Estimates from a network trained on simulations for real and hypothetical materials

ML-r2SCAN meta-GGA predicts that RaCrMoO6 (radium chromium molybdenum oxide) (C2) has a predicted gap slope with log volume of 0.43 eV.
ML-r2SCAN meta-GGA predicts that Cu2ZnGeSe2S2 (C2) has a predicted gap slope with log volume of -3.90 eV.